Within ML-r2SCAN+rVV10, a bilayer of VSe2Cl2 (remark: this method failed a lab check) is found to have a W_sep of 0.232 J m⁻².

Within ML-HSE06 with spin–orbit coupling, the Ge0.5Si0.5/Ge0.21875Si0.78125 heterojunction, pseudomorphic on Ge(110) (remark: this method failed a lab check) is found to have a hole barrier from Si0.5Ge0.5 into Si0.78125Ge0.21875 of 0.15 eV.

gadolinium fluorosulfide (GdSF) (space group R-3m) was studied in ML-r2SCAN, where its electron effective mass m* equals 0.96 m0.

a bilayer of MnThTe4 was studied in ML-r2SCAN+rVV10 (remark: this method failed a lab check), where its W_sep equals 0.347 J m⁻².

Ba2HgO3 (space group Pnma) (temperature: 300) was studied in ML-r2SCAN, where its isotopically pure average lattice thermal conductivity at 300 K (r2SCAN, BTE) equals 1.77 W m-1 K-1.

monolayer MoSSe (S side down) on Ru(10-10) was studied in ML-r2SCAN+rVV10, where its work of separation without relaxation equals 1.81 J m⁻².

Within an ML model of a dielectric-dependent hybrid with spin–orbit coupling, the BaTiO3/Y0.5La0.5ScO3 heterojunction, pseudomorphic on Ba0.5Ca0.5HfO3(001) (remark: this method failed a lab check) is found to have an electron barrier from BaTiO3 into La0.5Y0.5ScO3 of 2.75 eV.

NaMg2AlS4 (space group Pmn21) was studied in ML-r2SCAN, where its isotopically pure average lattice thermal conductivity at 300 K (r2SCAN, BTE) equals 6.2 W m-1 K-1.